Predictions of a model fitted to DFT (not calculations).

At the ML-r2SCAN level, Ga4FeCu7Ni8 intermetallic (space group C2) shows an imaginary part of the interband dielectric function at 1.25 eV of 33.
At the ML-r2SCAN level, ScAgGe2 (space group P4/mmm) shows an imaginary part of the interband dielectric function at 1.25 eV of 31.
At the ML-r2SCAN level, Sr2Co4Ga3Si (strontium cobalt gallium silicide) (space group P-4m2) shows an imaginary part of the interband dielectric function at 1.25 eV of 30.
According to ML-r2SCAN, SrCa2Ag3 intermetallic (space group P4/mmm) has an imaginary part of the interband dielectric function at 1.25 eV of 4.2.
According to ML-r2SCAN, AlSeS2 (space group Pm-3m) has an imaginary part of the interband dielectric function at 1.25 eV of 1.5.
At the ML-r2SCAN level, Nb2BaNi intermetallic (space group P4/mmm) shows an imaginary part of the interband dielectric function at 1.25 eV of 27.
According to ML-r2SCAN, K2Ca6In8AgSb (space group P4/mmm) has an imaginary part of the interband dielectric function at 1.25 eV of 31.
According to ML-r2SCAN, HfRhPdSn (space group F-43m) has an imaginary part of the interband dielectric function at 1.25 eV of 18.